Surrogate-model predictions

rutile-structured TiO₂(100) covered by Ru(0001) by estimated r2SCAN+rVV10 (remark: this method failed a lab check: a work of adhesion's change between two substrates) → ideal work of separation 1.3 J m-2
cubic NiMnSb(111)/hexagonal Sc₅Ge₃(0001) stack by estimated r2SCAN+rVV10 → ideal work of separation 2.6 J m-2
SiO₂(101) (I4̄2d)/orthorhombic SrCaGe(100) stack by estimated r2SCAN+rVV10 → ideal work of separation 2.2 J m-2
Im-3m W(110) on Pnma YScO3(100) by estimated r2SCAN+rVV10 (remark: this method failed a lab check: work of separation) → ideal work of separation 2 J m-2
Pm-3m ZrRu(110) on P63/mmc MoSe2(0001) by estimated r2SCAN+rVV10 (remark: this method failed a lab check: work of separation) → ideal work of separation 1.4 J m-2
cubic ScS(100)/cubic NbO(100) stack by estimated r2SCAN+rVV10 → ideal work of separation 1.7 J m-2
α-Co₂Si(001)/trigonal SrMg₂N₂(101̄1) stack by estimated r2SCAN+rVV10 (remark: this method failed a lab check: work of separation) → ideal work of separation 1.5 J m-2
VSi-terminated V₃Si(001) covered by Zn(0001) by estimated r2SCAN+rVV10 (remark: this method has passed no lab check, and failed one on pairs that react) → ideal work of separation 2.7 J m-2